Estimates, from a fitted model

Columns: ML-estimated bulk modulus [gigapascals]; ML-estimated formation enthalpy [eV/at.]; ML-estimated Debye temperature [kelvin]; ML-estimated total thermal conductivity [W/(m K)]; ML-estimated Young's modulus [GPa]
B<sub>2</sub>Rh<sub>2</sub>Y | 180 -0.72 333 28 144
BiEr<sub>2</sub>Pt<sub>2</sub> | 110 -1.1 191 17 106
Nd0.15Al1.85O3 | 210 -3.5 828 7.3 299
BaLiN | 43 -0.57 239 2.0 47.5
intermetallic Ce2AgIn8 | 63 -0.42 196 24 78
Au<sub>12</sub>Ho | 150 -0.20 163 64 84
BiCo<sub>5</sub>Y<sub>12</sub> | 54 -0.30 227 1.3 61
Mn<sub>2</sub>O<sub>15</sub>SiV<sub>4</sub> | 71 -2.4 450 2.5 93
Ag<sub>3</sub>Ta<sub>2</sub>Ti | 150 0.03 269 30 156
Ta<sub>0.04</sub>W<sub>0.96</sub> | 310 -0.02 379 110 396
tripotassium hexahydridoaluminate (K<sub>3</sub>AlH<sub>6</sub>) | 22 -0.32 378 2.5 35.4
C<sub>1.93</sub>Fe<sub>0.07</sub> | 170 0.07 1059 140 329
RuIn<sub>2.92</sub>Zn<sub>0.08</sub> | 80 -0.19 264 3.0 123
OV<sub>3</sub> | 220 -1.1 519 12 244
Co<sub>2</sub>Fe<sub>14</sub>MgSr<sub>2</sub> | 90 0.05 333 14 122
FeH<sub>6</sub>O<sub>6</sub>Si (P4<sub>2</sub>/n) | 69 -1.6 549 2.3 85
ordered NdSe<sub>1.75</sub>S<sub>0.25</sub> | 75 -1.8 256 1.2 91
BSeTi<sub>2</sub> | 150 -1.1 526 24 232
Au<sub>2</sub>Sb | 110 -0.02 166 25 70
S<sub>10</sub>Sm<sub>7</sub> | 90 -2.4 294 1.8 98
C<sub>3</sub>HfMoTi | 270 -0.76 658 16 457
CaCu<sub>2</sub>Dy<sub>2</sub>O<sub>8</sub>Sr<sub>2</sub> | 120 -2.8 420 2.6 172
CrSe0.2O0.8Cl (Pmmn) | 27 -1.7 307 6.9 57
CdEu<sub>2</sub>Sb<sub>2</sub> | 41 -1.0 190 1.0 60
CeNi<sub>4</sub>Sb<sub>12</sub> | 90 -0.32 264 7.2 121
Zr<sub>0.03</sub>Ti<sub>0.97</sub> | 100 -0.03 394 19 117
Na2Y2AgAs3 | 52 -1.0 280 1.9 82
Fe<sub>0.31</sub>Ru<sub>0.69</sub> | 260 0.05 496 47 379
Ca<sub>0.75</sub>Lu<sub>0.25</sub> | 23 0.02 190 33 25.2
BeV2S6 | 35 -0.9 299 5.1 48.9
Mn<sub>1.8</sub>Fe<sub>1.2</sub>Sn<sub>0.75</sub>Sb<sub>0.25</sub> | 90 -0.06 326 5.0 135
Ti<sub>3</sub>Si<sub>0.57</sub>Ge<sub>0.43</sub>C<sub>2</sub> | 170 -0.9 737 32 320